BiAl₂SbO₆ [Pm, monoclinic], (013) surface plane, from the bulk band edges | ML-DFT-HSE06 | ionization energy: 6.8 eV